Surrogate-model predictions

ML-estimated r2SCAN+rVV10 predicts that tetragonal Ti5Se4(110) grown on hexagonal Sc5Ge3(0001) has a work of separation of 1.7 J/m².
ML-estimated r2SCAN+rVV10 predicts that tetragonal Pt2Si(101) grown on orthorhombic ScSi(001) has a work of separation of 2.9 J/m².
ML-estimated r2SCAN+rVV10 gives tetragonal WSi2(101) grown on cubic LaS(100) a work of separation of 2 J/m².
ML-estimated r2SCAN+rVV10 gives orthorhombic Pd7Se4(110) grown on hexagonal Ta2AlC(0001) a work of separation of 4.1 J/m².
ML-estimated r2SCAN+rVV10 gives cubic C(111) grown on rhombohedral NaScO2(10-14) a work of separation of 0.8 J/m².
ML-estimated r2SCAN+rVV10 gives Al2O3(0001) (corundum type) with a Sc(0001) overlayer (remark: this method failed a lab check: a work of adhesion's change between two substrates) a work of separation of 2.4 J/m².
ML-estimated r2SCAN+rVV10 predicts that Fm-3m Cs2SnCl6(110) on P21/m PbTi3O7(100) has a work of separation of 0.4 J/m².
ML-estimated r2SCAN+rVV10 predicts that face-centered cubic Ac(110) grown on cubic InP(110) (remark: this method failed a lab check: work of separation) has a work of separation of 2.2 J/m².
ML-estimated r2SCAN+rVV10 predicts that P63/mmc Zr(0001) on Fm-3m LiBr(100) (remark: this method failed a lab check: work of separation) has a work of separation of 0.6 J/m².
ML-estimated r2SCAN+rVV10 gives orthorhombic Ni2Si(100) grown on AlB2-type YbSi2(10-11) a work of separation of 3 J/m².
ML-estimated r2SCAN+rVV10 predicts that F-43m InAs(100) on F-43m InP(110) has a work of separation of 1.4 J/m².
ML-estimated r2SCAN+rVV10 predicts that cubic Cu3Au(110) grown on rhombohedral BaTiF6(10-10) (remark: this method failed a lab check: work of separation) has a work of separation of 0.4 J/m².
ML-estimated r2SCAN+rVV10 predicts that hexagonal Ru(10-11) grown on hexagonal AlN(10-10) (remark: this method failed a lab check: work of separation) has a work of separation of 2.8 J/m².
ML-estimated r2SCAN+rVV10 gives R-3 Mo3Te4(10-11) on R-3m B(01-12) (remark: this method failed a lab check: work of separation) a work of separation of 1.8 J/m².
ML-estimated r2SCAN+rVV10 predicts that tetragonal NbP(103) grown on triclinic Bi4O7(010) (remark: this method failed a lab check: work of separation) has a work of separation of 0.6 J/m².
ML-estimated r2SCAN+rVV10 predicts that TiSi2(001) (Cmcm) grown on tetragonal Ta2Ni(110) has a work of separation of 4.3 J/m².